Within ML-hybrid DFT (HSE06), the (110) surface of orthorhombic Ag₂HgGeS₄ [#31] (from the bulk band edges) is found to have an ionization potential of 6.0 eV.
Within ML-hybrid DFT (HSE06), cubic ThCoBi [#216] is found to have an electronic permittivity of 20.
ZnO–In₂O₃–WO₃ glass (64.2 mol% ZnO, 23.5 mol% In₂O₃, 12.3 mol% WO₃) was studied in ML-r2SCAN+rVV10 (remark: a learned potential made the glass), where its formation energy equals -1.8 eV/atom.
a Zr₅Pb₃ contact on InP(110) was studied in ML-DFT (r2SCAN), where its interface energy equals -0.8 J/m².